# Approximate values from a learned model for possibly hypothetical materials

When trigonal Sc₄AsSe₃ in P3̄m1 is calculated with ML-DFT (r2SCAN), the Young's modulus E is 128 GPa. We ran ML-DFT (r2SCAN) on the orthorhombic TiSi (001) surface in Pnma and found that its mean of the two principal surface stresses (tension positive) is 1.25 N/m. We ran ML-r2SCAN+U on triclinic Na₂Co(CO₃)₂ in P1̄ (temperature: 300 K) and found that its 90% thermal conductivity accumulation frequency is 204 cm⁻¹. We ran ML-DFT (r2SCAN) on trigonal Ba₂BeH₆ in P3̄m1 and found that its vibrational Helmholtz free energy at 100 K is 127.5 meV/atom. We ran ML-DFT (r2SCAN) on tetragonal SrMg₃Zr₂Hg₂S₁₀ in P4₂/mmc and found that its linear pressure coefficient of E_g is -16 meV/GPa. When rhombohedral MgGa₂GeO₆ in R3̄m is calculated with ML-hybrid DFT (HSE06), the α_e is 11.3 Å³ per formula unit. We ran ML-DFT (r2SCAN) on orthorhombic YAl₄In₂ in Cmmm and found that its imaginary part of the interband dielectric function at 5 eV is 3.70. We ran ML-DFT (r2SCAN) on Mn3V7O20 in Cmmm and found that its energy of the lowest non-ferromagnetic order relative to the ferromagnetic state is 0 meV per magnetic atom.